Estimated by a model fitted to DFT

crystal	functional	remark	work of separation [J/m²]
Fm-3m Ag(111) on P-62m SrP(10-10)	ML-estimated r2SCAN+rVV10	this method failed a lab check: work of separation	1.3
Ni(111) deposited on InTaO$_{4}$($\bar{1}$11)	ML-estimated r2SCAN+rVV10	this method failed a lab check: a work of adhesion's change between two substrates	1.5
Ba(110) deposited on Mo$_{5}$Si$_{3}$(101)	ML-estimated r2SCAN+rVV10	this method has passed no lab check, and failed one on pairs that react	2.1
Fm$\bar{3}$m Ni(100) on top of R$\bar{3}$c InF$_{3}$(01$\bar{1}$2)	ML-estimated r2SCAN+rVV10	this method failed a lab check: work of separation	1.2
P6$_{3}$/mcm Y$_{5}$Ge$_{3}$(0001) on top of Fm$\bar{3}$m PbS(111)	ML-estimated r2SCAN+rVV10	this method failed a lab check: work of separation	2.1
Pm$\bar{3}$m Ti$_{3}$InN(110) on top of P6/mmm MgB$_{2}$(10$\bar{1}$0)	ML-estimated r2SCAN+rVV10	-	5.4
Pm$\bar{3}$m TaIr$_{3}$(110) on top of I4/m Ga$_{2}$Te$_{5}$(101)	ML-estimated r2SCAN+rVV10	this method failed a lab check: work of separation	3
Im$\bar{3}$m Na(111) on top of R$\bar{3}$ MgTiO$_{3}$(0001)	ML-estimated r2SCAN+rVV10	this method failed a lab check: work of separation	1.1
LaCrO3(100) with a CaTiO3(100) overlayer	ML-estimated r2SCAN+rVV10	-	3
P63/mmc Ti3AlC2(0001) on Im-3m Na(110)	ML-estimated r2SCAN+rVV10	-	1.3
I4/mmm NbPd$_{3}$(112) on top of Pnma YAlO$_{3}$(001)	ML-estimated r2SCAN+rVV10	this method failed a lab check: work of separation	2.1
R$\bar{3}$m Sb(01$\bar{1}$5) on top of R$\bar{3}$ ZnGeO$_{3}$(0001)	ML-estimated r2SCAN+rVV10	this method failed a lab check: work of separation	0.4